Estimates, from a fitted model

For each compound: ML-estimated band gap [eV]; ML-estimated Debye θ [K]; ML-estimated ΔH_f [eV/atom]
Cd₀.₇₅Hg₆.₇₅As₄Cl₆: 1.87 145 -0.53
KSr₀.₉₆Mn₀.₀₄PO₄: 6.23 414 -3.0
Zn0.47Hg0.53Se: 0.76 186 -0.51
Zn₀.₆Cd₀.₄In₂S₄: 2.45 260 -0.80
YCl3O9: 7.07 281 -0.73
Rb₂LiTlF₆: 5.64 260 -2.7
Cs₂CaGe₃Se₈: 2.16 157 -0.9
NaYb₀.₈₅Sc₀.₁₅O₂: 4.28 428 -3.1
orthorhombic EuScTlS₃ (Cmcm): 1.51 235 -1.9
Ba2ErInS5 (Cmc21): 2.93 253 -2.0
La₁.₄Bi₀.₆S₃: 1.44 261 -1.8
ZrTi₀.₃Sn₀.₇O₄: 3.80 588 -3.0
YCrS₃: 1.04 380 -1.6
Mg0.75Zn0.25P: 1.46 423 -0.60
Ho(In₃O₄)₂: 2.02 330 -2.0
MgOP₀.₀₃₉₂V₀.₀₀₀₈: 6.37 913 -3.1
La2CoSbO6: 1.87 396 -2.7
BaMnGe₂O₆: 3.19 373 -2.3
Pb3S4: 1.18 165 -0.38
Cd₄Bi₂Cl₃: 1.49 133 -0.64
monoclinic La₀.₇Nd₀.₃P₂ (Cc): 0.74 335 -1.2
InP₀.₈₉Sb₀.₁₁: 1.09 284 -0.32
Sr₆P₄PbCl₆: 1.52 247 -1.9
BaSr₂Sb₂: 1.57 179 -1.2